Estimated by a model fitted to DFT

ML-estimated r²SCAN+rVV10 gives SrCl2 (111) [Fm-3m] deposited on SiO2 (101) [I-42d] a work of separation of 1.47 J m⁻². ML-estimated r²SCAN+rVV10 predicts that PrCd (100) [Pm-3m] deposited on Nb3Sn (111) [Pm-3n] has a work of separation of 2.71 J m⁻².